Estimates, from a fitted model

# ML-estimated volume per atom [Å³]
H2AuI5 is 31.5
Nd2Ge4O11 is 12.47
VZn2SbO6 is 12.63
YbC4ClO9 is 14.20
Sm2Ge2O7 is 13.20
Ba2F2Fe1.4Mn0.6OSe2 is 19.22
Ba8Te3H2S2O8 is 22.9
MgV5As is 14.55